Estimates for ideal, clean interfaces

Within ML-predicted r²SCAN+rVV10, AuSn(10-10) deposited on CaCrO4(101) (remark: this method failed a lab check: work of separation) is found to have a work of separation of 0.63 J/m².

Within ML-predicted r²SCAN+rVV10, Fm-3m YH2(111) on P42/mnm GeO2(110) (remark: this method failed a lab check: work of separation) is found to have a work of separation of 2.15 J/m².

HfGe2(010) deposited on CsBr(100) was studied in ML-predicted r²SCAN+rVV10 (remark: this method failed a lab check: work of separation), where its work of separation equals 0.27 J/m².

Within ML-predicted r²SCAN+rVV10, YIr2(110) deposited on Na2Se(110) (remark: this method failed a lab check: work of separation) is found to have a work of separation of 1.33 J/m².

Within ML-predicted r²SCAN+rVV10, BaGeO3(001) deposited on LaRhO3(110) is found to have a work of separation of 1.35 J/m².

Within ML-predicted r²SCAN+rVV10, P63/mmc Os(10-11) on Pm-3m PdCu3(100) is found to have a work of separation of 4.75 J/m².

Within ML-predicted r²SCAN+rVV10, HfO2(001) [Pbca] deposited on K2PtCl4(001) is found to have a work of separation of 0.28 J/m².

AcH2(111) deposited on Cu2SnTe3(010) was studied in ML-predicted r²SCAN+rVV10, where its work of separation equals 1.34 J/m².

Within ML-predicted r²SCAN+rVV10, Pd(110) deposited on Si(110) (remark: this method failed a lab check: work of separation) is found to have a work of separation of 4.8 J/m².

Within ML-predicted r²SCAN+rVV10, P63/mmc Zn(0001) on I4/mcm Hf2Si(211) is found to have a work of separation of 2.5 J/m².

Within ML-predicted r²SCAN+rVV10, Ce(001) on VSi-ended V3Si(001) (A15 structure) (remark: this method has passed no lab check, and failed one on pairs that react) is found to have a work of separation of 3.07 J/m².

RuB2(001) deposited on TaN(11-20) [P-62m] was studied in ML-predicted r²SCAN+rVV10, where its work of separation equals 3.01 J/m².